Values estimated by a neural network (not calculations).

compound; space group; system; method; remark; result
Pmmn Cu3Sn(001) on Fm-3m Na2Te(111); -; -; ML-r2SCAN+rVV10 with HSE06 band edges; this method failed a lab check; electron barrier 1.25 eV
(0 0 1)-oriented PdCu₄Al₅ surface; P4/mmm; -; ML-r²SCAN; -; surface energy 1.31 J/m2
CoSF; P2/m; -; ML-r2SCAN and HSE06; -; static dielectric constant 8.8
Mg₂BeZnS₄; I-42m; Ce incorporated on the Be sublattice (Ce_Be); ML-r2SCAN with HSE06 band edges; further charges may be stable; transition level above valence band (+1/0) 3.85 eV
ScGa2; P6/mmm; Ga and Sc on each other's sites, charge: 0; ML-r²SCAN; -; energy to exchange two nearby atoms 3.22 eV
a-SiO₂/a-HfO₂ (oxide layer: 75% Nd + 25% Sn); -; -; ML-r²SCAN; "a learned potential made the glass; this method failed a lab check; the HfO2 is largely crystalline"; threshold shift -0.462 V
BiMgGa2O6; P1; -; ML-r2SCAN+U; -; mean electron effective mass 1.22 m_e
Zr₃Zn₉Ag₆Ir₅; P-3m1; -; ML-r²SCAN; -; predicted band gap 0.00 eV
InAs/Al0.875Ga0.125As0.3125Sb0.6875 on AlAs0.875Sb0.125(001); -; -; ML-HSE06+SOC; this method failed a lab check; electron barrier from the first layer into the second 0.85 eV
In₀.₈₇₅Al₀.₁₂₅As/GaSb grown on InAs(001); -; -; ML-HSE06+SOC; this method failed a lab check; electron barrier from the first layer into the second 0.75 eV
Pd₃Te₂(010)/Dy₂O₃(110); -; -; ML-r2SCAN+rVV10; this method failed a lab check; work of separation 1.05 J/m²
NaSi3As3Se2S9; P21/c; -; ML-r2SCAN+rVV10; -; static dielectric constant 7.5
LiTl₂ScCl₆; Cc; -; ML-r2SCAN+rVV10; -; formation energy -1.95 eV/atom
InAs₀.₁₈₇₅P₀.₈₁₂₅/In₀.₃₁₂₅Ga₀.₆₈₇₅Sb grown on In₀.₃₁₂₅Ga₀.₆₈₇₅Sb(001); -; -; ML-HSE06+SOC; this method failed a lab check; hole barrier from the first layer into the second -0.63 eV
SrHf₀.₇₅Sn₀.₂₅O₃/LaScO₃ grown on PrAlO₃(001); -; -; an ML model of a dielectric-dependent hybrid+SOC; this method failed a lab check; hole barrier from the first layer into the second -0.63 eV
Y7Sc14Fe7Pt10; P2/m; (12-2) surface; ML-r²SCAN; -; work function 3.36 eV
InTe; P63/mmc; N on Te's site; ML-DD-RSH-CAM; further charges may be stable; transition level above valence band (0/-1) 0.09 eV
Ge₂SO₃; P2₁/c; Ge-site vacancy (V_Ge); ML-r2SCAN with HSE06 band edges; further charges may be stable; transition level above valence band (0/-1) 2.18 eV
BL NbRuS₄; -; -; ML-r2SCAN+rVV10; this method failed a lab check; work of separation 0.373 J/m²
Mg₃CuGa₄; P4/mmm; -; ML-r²SCAN; -; plasma frequency 8.50 eV
(2 0 1)-oriented CaZnPt₄AuSn surface; P4/mmm; -; an ML model of the study of adsorption in HSE06 (starting from r2SCAN+rVV10's structures); -; adsorption energy of H by HSE06 -0.69 eV
amorphous Ga88Co12 oxide; -; -; ML-r2SCAN with HSE06's shift; "a learned potential made the glass; this method failed a lab check"; predicted Tauc gap 3.46 eV
Pm-3m ThRh3(111) on C2/m Ga2O3(100); -; -; ML-r2SCAN+rVV10 with HSE06 band edges; this method failed a lab check; electron barrier 0.18 eV
Nb; P63/mmc; dilute Pd solute; ML-r²SCAN; -; heat of solution from its element -0.67 eV
Ca₂ScVO₆; P2₁/c; N incorporated on the O sublattice (N_O); ML-HSE06; further charges may be stable; transition level above valence band (0/-1) 1.76 eV
a-Ge–Ta–Sc–O (15.1 at.% Ge, 10.2 at.% Ta, 7.6 at.% Sc and 67.1 at.% O); -; -; ML-r²SCAN; a learned potential made the glass; predicted gap with tail states 3.84 eV
CaAm₂MgNp₂O₁₂; P2₁; -; ML-r²SCAN; without LO-TO splitting; highest zone-center phonon frequency 732 cm-1
Sc₅Ga₂Bi₂; P-1; -; ML-r²SCAN; -; mean linear thermal expansion at 300 K 12.9 ppm/K
Ba₃Sb₂O; Pbam; N incorporated on the O sublattice (N_O); ML-r2SCAN+rVV10 with HSE06 band edges; further charges may be stable; transition level above valence band (0/-1) 0.40 eV
YPO₄(110)/BeAl₂O₄(100); -; -; ML-r2SCAN+rVV10; this method failed a lab check; work of separation 1.44 J/m²
(0001)-oriented Mn₄Zn₃Co₈Se₂₄ surface; P-3m1; -; ML-rev-vdW-DF2; -; surface energy 0.36 J/m2
crystalline Ti₃HfC₄ electrode on a-HfSiO₄; -; -; ML-r²SCAN; a learned potential made the glass; unrelaxed work of separation 1.15 J/m²